Calculated results with some random noise added

When Ni_i diffusion in β-Ga2O3 (q = +1, unpaired electrons: 1) is calculated with approximate r²SCAN, the barrier to migration in the [0 1 0] direction is 0.2 eV. When He_i diffusion in zinc blende BN (q = 0) is calculated with approximate r²SCAN, the E_mig for 3D diffusion is 1.81 eV. When a complex of a titanium atom occupying a hafnium lattice site and hydrogen at an interstitial site (Ti_Hf–H_i) in ferroelectric orthorhombic HfO2 is calculated with approximate HSE06, the charge-state transition level (−2/−3) referenced to the VBM is 5.56 eV. We ran approximate r²SCAN on vacancy-mediated calcium diffusion on the indium sublattice in bixbyite In2O3 (q = -4) (remark: The guest and the vacancy have formal charges of one sign, so they may repel, and be kept together only by the definition) and found that its E_mig for 3D diffusion is 2.67 eV. We ran approximate r²SCAN on P_i diffusion in zinc blende ZnTe (q = -1) (remark: The final single points moved r2SCAN's barrier by -0.15 eV, so it depends on the k-points, or on which electronic state a run finds) and found that its energy barrier for migration in at least the [1 0 -1] direction is 0.24 eV. We ran approximate r²SCAN on Cl_i diffusion in tetragonal ZrO2 (q = +1) (remark: r2SCAN's barrier changed by -1.27 eV from the smaller supercell to the larger, so it may not be converged in the cell's size; With this defect the whole of the smaller supercell can distort from the tetragonal structure, and fall in r2SCAN by 1.2 eV) and found that its migration barrier in the (0 0 1) plane is 0.76 eV. When a vacancy of In next to interstitial H in InGaZnO4 (P2/m) (an ordered alloy) is calculated with approximate HSE06 (remark: the host may rearrange around v_In–H_i(+1)), the charge-state transition level (+1/−1) referenced to the VBM is 0.52 eV. We ran approximate HSE06 on a complex of an oxygen atom occupying a nitrogen lattice site and fluorine at an interstitial site (O_N–F_i) in wurtzite GaN (P63mc, #186) (remark: O_N–F_i(+2) can rearrange into a lower defect) and found that its charge-state transition level (+2/0) referenced to the VBM is -0.05 eV. When Mg on Al's site next to a vacancy of Al in rhombohedral LaAlO3 (R-3c) is calculated with approximate HSE06 (remark: the host may rearrange around Mg_Al–v_Al(+2); the host may rearrange around Mg_Al–v_Al(0)), the charge-state transition level (+2/0) referenced to the VBM is 0.37 eV. When H migration by the interstitial mechanism in BeO (P63mc) (wurtzite, charge +1) is calculated with approximate r²SCAN, the migration barrier in the (0 0 1) plane is 0.87 eV. When Li_i diffusion in zinc blende GaP (q = +1) is calculated with approximate r²SCAN, the E_mig for 3D diffusion is 0.4 eV. We ran approximate HSE06 on F on O's site next to In on Sn's site in rutile SnO2 (P42/mnm) and found that its Eb (isolated defects minus complex) for Fermi energy at the conduction band edge is 1 eV.